Estimates, from a fitted model

For each compound: ML-estimated band gap [electron-volts]; ML-estimated Debye temperature Θ_D [kelvin]
Cs2Ta4Se4O19 4.09 280
La3.9Pr0.1N2Se3 1.88 240
Sn2I2O (R-3m, No. 166) 1.94 130
Zn0.92Fe0.08AlCrO4 3.40 640
Al0.77In0.23As0.64Sb0.36 1.62 310
ZnPtO3 2.07 370
BaAg2SiS4 2.40 220
CaSeO3 4.94 380
RbVCu1.4Ag0.6S4 1.44 230
Ba4Ca3TiV6O24 2.93 380
TeAgSe2 0.89 150
BaNaB5Se9 2.50 190
Tl2SiTe3 0.85 110
In0.97Ga0.03N 0.96 390
Zn0.99Al0.01P0.01Se0.99 2.67 280
Ni5Te4Br2Se12 0.82 210
SrTm2Se4 2.33 230
Cu2Zn1.49Sn0.51S1.68Se2.32 1.29 270
Be0.26Zn0.74O 4.07 520
Bi0.63Sb0.37SeBr 1.58 140
SbSnPt 0.36 260
B2K2La2O7 5.42 340
CaVAs4 0.43 300
Sr2MgCrO6 1.52 500